A fitted model's guesses

[ML-DFT (r2SCAN)] CsHf₂O₁₂P₃(101̄0) (R3̄c, #167): ionization potential = 7.13 eV
[ML-r2SCAN+rVV10] amorphous Sn60Si23P17 oxide (remark: a learned potential made the glass): Young's modulus = 83 GPa
[ML-DFT (r2SCAN)] fcc Au, Sc at infinite dilution: heat of solution from its element = -2.52 eV
[ML-DFT (r2SCAN)] ZrO₂/crystalline Mo₃Ta interface, with 4.5 O/nm² at the interface (remark: a learned potential made the glass; this method failed a lab check): effective work function = 4.07 eV
[ML-hybrid DFT (HSE06)] C₇H₁₂Li₂O₁₁S (P1̄, #2): estimated band gap = 3.90 eV
[ML-DFT (r2SCAN)] LiBeN (F-43m), (100) surface: ionization potential = 3.09 eV
[ML-DFT (r2SCAN)] Fe(110) (Im3̄m, #229): work function = 4.82 eV
[ML-r2SCAN+rVV10] Ti(0001) coating on BeAl₂O₄(100) (olivine type) (remark: this method failed a lab check): work of separation = 2.51 J/m²
[ML-DFT (r2SCAN)] DyHo2Tm2CuGe2N (Cmmm): resistivity at 300 K = 88 μΩ cm
[ML-r2SCAN+rVV10 with HSE06 band edges] Os(0001) coating on MgO(001) (rock salt type): electron barrier = 4.27 eV
[ML-r2SCAN+rVV10] Cs₂O₇Sc₄ (C2/m, #12): electron effective mass = 1.21 m_e
[ML-r2SCAN+rVV10] Bi₂BrTm (P4/nmm, #129) (remark: 4f levels left out): estimated band gap = 0.00 eV